ML estimates for materials that may not exist (not calculations)

a-La84H10Hf6 (2.215 g/cc) by ML-r2SCAN+rVV10 (remark: a learned potential made the glass) → ΔE_form 0.02 eV per atom
Ge1 In2 Sn3 V18 in #3 by ML-r2SCAN → E_f -0.10 eV per atom
NaTl(SeH)2 in I4/m by ML-r2SCAN → electron band mass 0.30 m_e
Ga1 In1 O3 in #148, H interstitial defect (H_i) by ML-r2SCAN with HSE06 band edges (remark: further charges may be stable) → trap level Et − Ev (+1/0) 3.40 eV
interface between LuSi and H-terminated diamond(110) by ML-r2SCAN → interface energy 0.57 J m⁻²
Fe3 La2 Mn1 (01-15) in #166 by ML-r2SCAN → γ_surf 0.93 J m⁻²
Au2 Ca6 Sn7 in #12 by ML-r2SCAN → estimated band gap 0.00 eV
K1 O4 Pr1 Si1 in #121 by ML-r2SCAN+rVV10 (remark: without LO-TO splitting) → top zone-centre optical mode 932 cm^-1